Ni5Ga3 on GaAs(001)
functional: ML-r²SCAN
interface energy: 1.09 J/m²

MgNiO4Zr(001) surface (Pmma, #51)
functional: ML-r²SCAN+rVV10
ionization energy: 5.80 eV

AlN5Sc4 (P63/mmc, #194)
functional: ML-r²SCAN
remark: without LO-TO splitting
highest zone-center phonon: 770 cm⁻¹

double perovskite MoNiO6Sr2(211) surface (I4/m, #87), from the bulk band edges
functional: ML-r²SCAN+U
ionization energy: 6.04 eV

EuN3Re(001) surface (P-421m, #113)
functional: ML-r²SCAN+rVV10
ionization energy: 3.01 eV

Pnnm CuSe2(010) on R-3m B6O(0001)
functional: ML-r²SCAN+rVV10 with HSE06 band edges
remark: this method failed a lab check
electron barrier: 0.46 eV

Ga2N3Sc5 (C2/c, #15)
functional: ML-HSE
estimated band gap: 0.00 eV

AuBi2Cs3K2 (P21/m, #11)
functional: ML-r²SCAN+rVV10
hole mass: 2.03 m_e

AgBe2BTe4 (I-42m), (110) surface
functional: ML-r²SCAN
surface energy: 0.30 J/m²

CrSr2(110) surface (Fm-3m, #225)
functional: ML-r²SCAN+rVV10
work function: 2.73 eV

C18Sr (P-62m, #189)
functional: ML-r²SCAN, from the Fermi surface
mean plasma frequency: 4.31 eV

Cr3Er2Sb6Y (P-43m, #215)
functional: ML-r²SCAN
plasma frequency: 2.89 eV

GeInLi (F-43m, #216)
functional: ML-r²SCAN+rVV10
bulk modulus: 51.8 GPa

BiIn4Mg3 (C2/m, #12)
functional: ML-r²SCAN
formation energy: -0.05 eV per atom

Mn3Rh4Sc(010) surface (Fmm2, #42)
functional: ML-RPBE
adsorption energy of C by RPBE: 1.53 eV

IrSn2 on InP(001)
functional: ML-r²SCAN
interface energy: 0.91 J/m²

Cd(0001) on ZrO2(001) (baddeleyite structure)
functional: ML-r²SCAN+rVV10 with HSE06 band edges
electron barrier: 0.91 eV

Ag2F6Li (P42/mnm, #136), Ag_Li + Li_Ag antisite pair, charge: 0
functional: ML-r²SCAN
energy to exchange two nearby atoms: 0.75 eV

CeLaMo2O8 (Pc, #7)
functional: ML-r²SCAN+U+rVV10
hole mass: 13.2 m_e

junction between Cd0.6875Mg0.3125Te and Cd0.5Mg0.5Te on CdTe(001)
functional: ML-HSE06+SOC
remark: this method failed a lab check
electron barrier from the first layer into the second: 0.19 eV

C2/m AlNbO4(110) on P63/mmc MoTe2(0001)
functional: ML-r²SCAN+rVV10 with HSE06 band edges
valence offset (film less substrate): -2.86 eV

NaTh14Ga7C11 (Cmc21), Th migration by the vacancy mechanism, path: the easiest
functional: ML-r²SCAN on a learned potential's paths
migration barrier: 1.90 eV

C3CaPd5 (P3, #143)
functional: ML-r²SCAN
formation energy: -0.16 eV per atom

MnNTi (P4/nmm, #129)
functional: ML-r²SCAN
bulk modulus: 162 GPa